Estimated by a model fitted to DFT

B2 HoRh(110) grown on tetragonal tantalum dioxide (100) was studied in ML-estimated r2SCAN+rVV10, where its ideal work of separation (W_sep) equals 2.04 J/m².

Within ML-estimated r2SCAN+rVV10, MoSi2-type OsAl₂(001) grown on cubic aluminum antimonide (110) is found to have an ideal work of separation (W_sep) of 1.37 J/m².

Within ML-estimated r2SCAN+rVV10, fcc gold(110) grown on monoclinic Bi₂In₄S₉(001) (remark: this method failed a lab check: work of separation) is found to have an ideal work of separation (W_sep) of 1.1 J/m².

P21/c Pd7Se2(10-1) on Pnma Cr3C2(001) was studied in ML-estimated r2SCAN+rVV10, where its ideal work of separation (W_sep) equals 3.67 J/m².

monoclinic tantalum diantimonide (001) grown on D03 LaMg₃(111) was studied in ML-estimated r2SCAN+rVV10, where its ideal work of separation (W_sep) equals 2.69 J/m².

P2/c ScTaO4(110) on F-43m GaSb(110) was studied in ML-estimated r2SCAN+rVV10, where its ideal work of separation (W_sep) equals 0.47 J/m².

bismuth(0001) deposited on Si-terminated FeSi-structured cobalt monosilicide (111) was studied in ML-estimated r2SCAN+rVV10 (remark: this method has passed no lab check, and failed one on pairs that react), where its separation work equals 1.44 J/m².

cubic tin telluride (100) grown on tetragonal InGaSb₂(001) [zincblende (100)] was studied in ML-estimated r2SCAN+rVV10, where its ideal work of separation (W_sep) equals 0.75 J/m².

anti-ThCr2Si2-type La₂BiO₂(101) grown on MoSi2-type TaNi₂(110) was studied in ML-estimated r2SCAN+rVV10, where its ideal work of separation (W_sep) equals 2.31 J/m².

Within ML-estimated r2SCAN+rVV10, fluorite-type dysprosium dihydride (110) grown on hexagonal molybdenum mononitride (112̄0) is found to have an ideal work of separation (W_sep) of 2.88 J/m².

Os(0001) on NbSi2(11−21) (C40 structure) was studied in ML-estimated r2SCAN+rVV10 (remark: this method has passed no lab check, and failed one on pairs that react), where its separation work equals 5.02 J/m².

orthorhombic molybdenum trioxide (100) grown on cubic beryllium selenide (110) was studied in ML-estimated r2SCAN+rVV10, where its ideal work of separation (W_sep) equals 0.56 J/m².

trigonal magnesium bromide (0001) grown on trigonal MgO₂H₂(0001) was studied in ML-estimated r2SCAN+rVV10, where its ideal work of separation (W_sep) equals 0.21 J/m².

Within ML-estimated r2SCAN+rVV10, rhombohedral bismuth telluride (0001) grown on cubic calcium fluoride (111) is found to have an ideal work of separation (W_sep) of 0.2 J/m².

trigonal SrMg₂N₂(101̄1) grown on rhombohedral gallium fluoride (011̄2) was studied in ML-estimated r2SCAN+rVV10, where its ideal work of separation (W_sep) equals 0.81 J/m².

Within ML-estimated r2SCAN+rVV10, trigonal IrGe₄(101̄1) grown on cubic HfPdSn(100) (remark: this method failed a lab check: work of separation) is found to have an ideal work of separation (W_sep) of 2.07 J/m².